Estimated by a model fitted to DFT

Formula  Theory  Work of interfacial separation [J/m2]
RuB2 (001)/Au (111) junction  ML-predicted r²SCAN+rVV10  2.71
MnGa (001)/Y2C (0001) junction  ML-predicted r²SCAN+rVV10  2.69
Pm-3m HfIr3(110) on P63/mmc Nb2GaC(0001)  ML-predicted r²SCAN+rVV10  6.28
PtGe (001)/IrGe (011) junction  ML-predicted r²SCAN+rVV10  3.11